ML estimates for real and hypothetical materials (not simulated directly):

Crystal  Space group  System  Functional  Surface energy [J/m2]
Y4GaTe3  I4/mmm, #139  (100) face  ML-r2SCAN meta-GGA  0.6
ScPd4P2  P4_2/mnm, #136  (110) face  ML-r2SCAN meta-GGA  1.3
AuZn4Al  P6_3mc, #186  (10-13) face  ML-r2SCAN meta-GGA  0.8
HgZn2In4Te9  C2  (20-3) surface  ML-r2SCAN+rVV10  0.5
LiSrSb  Pnma, #62  (100) face  ML-r2SCAN meta-GGA  0.7
LiTlTeSe3  P-42m, #111  (100) face  ML-r2SCAN+rVV10  0.3
YMo31  Fm-3m, #225  (331) face  ML-r2SCAN meta-GGA  3.0
Zr2Fe3SiNiPt6  P4mm  (101) surface  ML-r2SCAN meta-GGA  2.0
Sc4GaSiC2  P-6m2, #187  (0001) face  ML-r2SCAN meta-GGA  1.6
MoIrPt2  P4/mmm, #123  (103) face  ML-r2SCAN meta-GGA  2.3
Hf2ZrO  Cmmm, #65  (201) face  ML-r2SCAN meta-GGA  2.0
AgBO2 (silver metaborate)  P6_3/mmc, #194  (20-21) face  ML-r2SCAN meta-GGA  0.4